# Machine-learning estimates for materials that may not exist (not simulated directly)

[ML-r²SCAN] La4AlAu3 [P4/mmm]: smallest intraband plasma frequency = 3.40 eV
[ML-r²SCAN] Y2Si4Zn5 [#69]: smallest intraband plasma frequency = 2.44 eV
[ML-r²SCAN+rVV10] Y6RuBi2 [#189]: smallest intraband plasma frequency = 1.54 eV
[ML-r²SCAN] O2Ir5Si4 [#69]: smallest intraband plasma frequency = 1.53 eV
[ML-r²SCAN] KLaTiAlIr2 [#187]: smallest intraband plasma frequency = 1.73 eV
[ML-r²SCAN+rVV10] Ag5Br7 [#2]: smallest intraband plasma frequency = 0.75 eV
[ML-r²SCAN] Er2CoGe3 [Cm]: smallest intraband plasma frequency = 2.35 eV
[ML-r²SCAN] Cu2MgAl2 [Pmmn]: smallest intraband plasma frequency = 5.74 eV